Formula	Symmetry	Case	Method	Remark	(+/0) level relative to the valence band maximum [eV]
Sc2S3 (scandium(III) sulfide)	P-1	Cl substituting for S (Cl(S))	ML-DD-RSH-CAM	further charges may be stable	2.49